# Properties predicted by machine learning for known or invented materials (not simulated directly)

With an ML model of the study of a defect (r²SCAN, against HSE06's band edges), we obtain for the Si(i) defect in rhombohedral Be4ZnTe5 (space group R3m) (remark: further charges may be stable) a defect's formation energy in mid-gap, under the growth that favours it of 3.2 eV. Calculations on GaN/In0.0625Al0.625Ga0.3125N on GaN(10−10) with ML-HSE06 + SOC (remark: this method failed a lab check) yield a hole barrier from the first layer into the second of 0.3 eV. Calculations on Mg3O2(SO4) (space group P3121) with ML-r²SCAN+rVV10 yield a mean electron mass of 0.5 m_e. With ML-DFT-r2SCAN, we obtain for orthorhombic NaAcB4H16 (space group Cmcm) a hole mass of 3.0 m_e. Calculations on Fm-3m CaF2(110) on Ia-3 Lu2O3(110) with ML-r²SCAN+rVV10 (remark: this method failed a lab check) yield a work of separation of 2.0 J/m². Calculations on the tetragonal Co6BeSiGa4(113) surface (space group P42mc) with ML-DFT-PBEsol yield a surface energy of 2.0 J/m2. Calculations on non-crystalline silicon magnesium oxynitride (Mg/(Si+Mg) = 0.38, N/(N+O) = 0.08) with ML-DFT-r2SCAN (remark: a learned potential made the glass) yield an estimated gap with tail states of 3.8 eV. With ML-r²SCAN+rVV10, we obtain for non-crystalline Te0.62Si0.33Ge0.05 (remark: a learned potential made the glass) a density of 4.4 g/cm³. With ML-r²SCAN+rVV10, we obtain for Pt(001) on Mo-ended Mo2B(001) (CuAl2 structure) (remark: this method failed a lab check) a work of separation of 5.9 J/m². With ML-DFT-r2SCAN, we obtain for the (100) surface of Co4BeSi8 (space group Pm-3m) a work function of 4.7 eV. With ML-DFT-r2SCAN, we obtain for tetragonal AlMnRh2 (space group P4/mmm) a plasma frequency of 3.9 eV. With ML-DFT-r2SCAN, we obtain for the ScCo/silicon(111) interface an interface energy of -0.2 J/m². With ML-DFT-r2SCAN, we obtain for tetragonal ZrNiN2 (space group P4/nmm) an estimated band gap of 0.0 eV. Calculations on R-3m KYS2(10-14) on Fm-3m NiO(100) with ML-r²SCAN+rVV10 (remark: this method failed a lab check) yield a work of separation of 0.9 J/m². With ML-r²SCAN+rVV10, we obtain for non-crystalline Se0.77In0.19Te0.04 (remark: a learned potential made the glass) a formation energy of -0.2 eV/atom. Calculations on the N(C) defect in tetragonal Al4C2SeS (space group I-4) with ML-r²SCAN with HSE06 band edges (remark: further charges may be stable) yield a transition level above valence band (+1/0) of 2.2 eV. Calculations on a hafnium ditelluride contact to ML palladium disulfide with ML-r²SCAN+rVV10 with HSE06 band edges (remark: this method failed a lab check) yield an electron barrier of 0.9 eV. Calculations on the monoclinic MoCu2O3(001) surface (space group P21/m) with ML-DFT-r2SCAN yield a surface energy of 0.5 J/m2. Calculations on hexagonal RuDySb (space group P-62m) with ML-DFT-r2SCAN yield a phonon-limited resistivity at 300 K of 66 μΩ cm. Calculations on Cu3In (space group Pmmm) with ML-DFT-r2SCAN yield an energy of formation of 0.0 eV/atom. With ML-DFT-HSE06, we obtain for tetragonal LiSi2InP4 (space group I-4) an energy of formation of -0.4 eV/atom. Calculations on amorphous Te55Ta35Ti10 oxide with ML-DFT-r2SCAN (remark: a learned potential made the glass) yield a static dielectric constant of 22. With ML-DFT-r2SCAN, we obtain for tetragonal AlFe4Rh (space group I4/mcm) a phonon-limited resistivity at 300 K of 20 μΩ cm. Calculations on amorphous Al75Ba12Zr7Sr6 oxide with ML-r²SCAN+rVV10 (remark: a learned potential made the glass) yield a density of 3.7 g/cm³. With ML-DFT-r2SCAN, we obtain for non-crystalline Te0.61In0.23Si0.16 (remark: a learned potential made the glass) a static dielectric constant of 16. With ML-r²SCAN and r²SCAN+rVV10, we obtain for Rb2SiAs2 (space group Ibam) an electronic permittivity of 5.5. With ML-r²SCAN+rVV10, we obtain for orthorhombic SiAg8Ge3Se8S4 (space group Pnma) a bulk modulus of 44 GPa. With ML-r²SCAN+rVV10, we obtain for the trigonal Ga6Cs2Ge3Te14(10-10) surface (space group P-3m1) an ionization energy of 4.8 eV. Calculations on the aluminum(100)/Sr3GeO(010) interface with ML-r²SCAN+rVV10 with HSE06 band edges (remark: this method failed a lab check) yield an electron barrier of 0.8 eV. With ML-r²SCAN with HSE06's shift, we obtain for non-crystalline Te0.52Sb0.3Mg0.18 (remark: a learned potential made the glass; this method failed a lab check) an estimated Tauc gap of 1.0 eV. Calculations on non-crystalline Ti0.69Zr0.27Ca0.04O1.96 with ML-r²SCAN with HSE06's shift (remark: a learned potential made the glass; this method failed a lab check) yield an estimated Tauc gap of 4.1 eV. Calculations on Sc4GeTe3 (space group R-3m) with ML-DFT-r2SCAN yield a bulk modulus of 68 GPa.